## Sr5Nb2Ni5O16 (space group I4mm)
ML-r2SCAN results
energy gain of the FM state over the most stable alternative spin configuration: -1 meV per magnetic atom

## Cd3OS2 (space group Fdd2)
ML-r2SCAN+rVV10 and r2SCAN results
maximum thickness-shear-mode (TSM) coupling coefficient k²: 10.4 %